{"formula": "monoclinic BiVO4(010) covered by rhombohedral Ba3As2O8(0001)", "xc": "ML-r2SCAN+rVV10 with HSE06 band edges", "VBO (Ba3As2O8 relative to BiVO4) [eV]": 0.39}
{"formula": "single-layer Bi2Se3 contacted by Rh(110)", "xc": "ML-r2SCAN+rVV10 with HSE06 band edges", "remark": "this method failed a lab check", "n-type Schottky barrier height [eV]": -0.49}
{"formula": "ScPd3 on ZnTe(110)", "xc": "ML-DFT (r2SCAN)", "energy per unit interface area [J m-2]": 0.43}
{"formula": "BiHIF", "sg": "#166", "xc": "ML-hybrid DFT (HSE06)", "estimated bandgap [eV]": 2.68}
{"formula": "indium chromium sulfide (In2CrS4)", "sg": "#227", "xc": "ML-r2SCAN+rVV10", "average linear thermal expansion coefficient at 300 K [10⁻⁶/K]": 9.3}
{"formula": "mercury manganese selenide (HgMnSe2)", "sg": "#122", "case": "Se(Hg) center", "xc": "ML-hybrid DFT (HSE06)", "remark": "further charges may be stable", "donor level (1+/0) above E_v [eV]": 0.38}
{"formula": "amorphous Fe57Zr22B21 alloy", "xc": "ML-DFT (r2SCAN)", "remark": "a learned potential made the glass", "energy of formation [eV/atom]": -0.06}
{"formula": "Co(0001)/CaF2(111) interface", "xc": "ML-r2SCAN+rVV10 with HSE06 band edges", "n-type Schottky barrier height [eV]": 3.79}
{"formula": "Ba3CaCrGaO8", "sg": "#1", "xc": "ML-DFT (r2SCAN)", "bulk elastic modulus [GPa]": 97}
{"formula": "fcc Sr", "case": "dilute Ge impurity", "xc": "ML-DFT (r2SCAN)", "enthalpy of solution from the pure element [eV]": -0.71}
{"formula": "LaTaO4", "sg": "Pna21", "case": "(110) surface", "xc": "ML-DFT (r2SCAN)", "specific surface energy [J m-2]": 1.15}
{"formula": "amorphous Ga63Mg26Si8Ti3 oxide", "xc": "an ML model of a learned potential", "mass density (ρ) [g/cm^3]": 3.79}
{"formula": "Ca5Au3 in contact with Si(100), with La segregation", "xc": "ML-DFT (r2SCAN)", "energy per unit interface area [J m-2]": -0.10}
{"formula": "Sm2Ge2O7", "sg": "#227", "case": "at 300 K", "xc": "ML-DFT (r2SCAN)", "phonon thermal conductivity of the isotopically pure crystal [W/(m K)]": 6.1}
{"formula": "Ni3Ge in contact with In2AsP(001)", "xc": "ML-DFT (r2SCAN)", "energy per unit interface area [J m-2]": 0.84}
{"formula": "TlTeO2Cl", "sg": "#4", "xc": "ML-r2SCAN+rVV10", "CBM effective mass [m_0]": 1.19}
{"formula": "InGaP (50% In)/CdMgS (62.5% Cd) heterojunction, pseudomorphic on GaAs(001)", "xc": "ML-HSE06+SOC", "remark": "this method failed a lab check", "VBO (In0.5Ga0.5P relative to Cd0.625Mg0.375S) [eV]": 1.24}
{"formula": "Ba5Al5Cu5Si6Pd4", "sg": "#71", "xc": "ML-DFT (r2SCAN)", "ħω_p [eV]": 3.28}
{"formula": "BiRuCrO6", "sg": "Cmcm", "xc": "ML-DFT (r2SCAN)", "formation energy per atom [eV/atom]": -1.48}
{"formula": "intermetallic Sc2TcIn", "sg": "#225", "case": "(1 1 0) surface plane", "xc": "ML-DFT (r2SCAN)", "workfunction [eV]": 3.98}
{"formula": "amorphous Ge24Sb25Se43Te8", "xc": "ML-r2SCAN+D3", "remark": "a learned potential made the glass", "ΔE_f [eV/atom]": -0.10}
{"formula": "TeP2SN2", "sg": "#65", "xc": "ML-hybrid DFT (HSE06)", "estimated bandgap [eV]": 0.65}
{"formula": "beryllium indium selenide (Be2In2Se5)", "sg": "#6", "xc": "ML-hybrid DFT (HSE06)", "estimated bandgap [eV]": 1.56}
{"formula": "NaMgLuWO6", "sg": "P21", "xc": "ML-r2SCAN, quasi-harmonic to first order", "r²SCAN orientation-averaged coefficient of linear thermal expansion at 300 K [10⁻⁶/K]": 10.2}